Formula; Symmetry; Method; Atomization energy per atom with SOC [eV/atom]
Ba2PSbO6; P-1; ML-r²SCAN; 5.3
Ti3TaPd2; P4/mmm; ML-r²SCAN; 5.3
Ta3NbC; C2/m; ML-r²SCAN; 7.6
Hf4RhNi2Al; R-3m; ML-r²SCAN; 5.8
Ca6Zr12PN2O3; Cmcm; ML-r²SCAN; 5.4
LaPt6Ge3Sb; P-6m2; ML-r²SCAN; 5.0
MgTaAu2; P4/mmm; ML-r²SCAN; 4.4
Sm4PdPt2; R-3m; ML-r²SCAN; 5.3
HfSn; Fm-3m; ML-r²SCAN; 4.8
MnCuAg6SbAu7; P-4m2; ML-r²SCAN; 3.3
Nb2RhSe6; C2/m; ML-r2SCAN+rVV10; 4.7
B3CrMo2O12; C2/c; ML-r²SCAN; 6.0
Zr2Zn4Cu5Ir7; Pnma; ML-r²SCAN; 4.9
SrPd2ZnSn2; P-3m1; ML-r²SCAN; 3.5
Zr3Ti6Ga4Mo5As12; P2/m; ML-r²SCAN; 4.7
Na3Cu3SF4; Pmc21; ML-r²SCAN; 3.8